Learned estimates of DFT results for materials that may not exist

Crystal	Space group	Theory	Hole effective mass m_p* [m_0]
tetragonal VSn₁₆As₃S₄O₁₂	P4₂/nmc	ML-r²SCAN+rVV10	2.22
tetragonal Cs₅AuF₈	I4̄	ML-r2SCAN meta-GGA	21.6
cubic Na₇MgTlGeF₁₄	Fm3̄m	ML-r2SCAN meta-GGA	4.4
Ga2Ge2O7	P21/c	ML-r2SCAN meta-GGA	4.1
C12H8ClNO2Te2	P-1	ML-r²SCAN+rVV10	3.5
monoclinic KYZr₂O₆	C2/c	ML-r2SCAN meta-GGA	3.8
monoclinic CaB₅O₈(OH)·H₂O	P2₁/c	ML-r²SCAN+rVV10	11.0
orthorhombic C₇H₈N₂O₃	Pnma	ML-r²SCAN+rVV10	6.3
PbScAgSe2S	Cmcm	ML-r²SCAN+rVV10	0.69
trigonal TlGaSnO₄	P31c	ML-r2SCAN meta-GGA	2.38
rhombohedral K₆AgF₁₂	R3̄	ML-r2SCAN meta-GGA	28.9
trigonal CaBePH	P3m1	ML-r2SCAN meta-GGA	0.52
rhombohedral KBaY(BO₃)₂	R3m	ML-r2SCAN meta-GGA	1.84
cubic TlScMnSe₃	Fm3̄m	ML-r²SCAN+rVV10	0.54
tetragonal HfPu₄O₁₀	I4/mmm	ML-r2SCAN meta-GGA	5.2
tetragonal Li₅GdW₄O₁₆	I4₁/a	ML-r2SCAN meta-GGA	10.4